Compound; Space group; Functional; Remark; Result
AgMg2Sc(110) slab; F-43m; ML-r2SCAN; -; surface formation energy 1.06 J/m²
CrSrTe3Zn(001) slab; Pnma; ML-r2SCAN+rVV10; -; surface formation energy 0.52 J/m²
Nb3Sn deposited on GaSb(100); -; ML-r2SCAN; -; interfacial energy 0.71 J/m²
LiSb2Th(114) slab; I4/mmm; ML-r2SCAN+rVV10; -; electron work function 3.75 eV
LiSiZn(0001) slab; P3221; ML-r2SCAN; -; electron work function 3.57 eV
LaSc4Se2Te5; P63/mmc; ML-r2SCAN; -; enthalpy of formation -1.63 eV atom⁻¹
glassy Ge29Si38Se33 (at.%); -; ML-r2SCAN+rVV10; a learned potential made the glass; mass density ρ_m 3.93 g cm⁻³
CaF6Ge2; C2/c; ML-r2SCAN; -; hole eff. mass 3.2 m_e
glassy Ge41Si6Se53 (at.%); -; ML-HSE06; a learned potential made the glass; estimated E_g excluding tail states 1.98 eV
K3Hg2In3Te8; P-4; ML-r2SCAN; -; r2SCAN-calculated ε_inf 7.36
InSm5Zn4; P4/mmm; ML-r2SCAN; 4f levels left out; estimated band gap 0.00 eV
amorphous As25Sb25Te50; -; an ML model of a learned potential; -; ρ_mass 5.78 g cm⁻³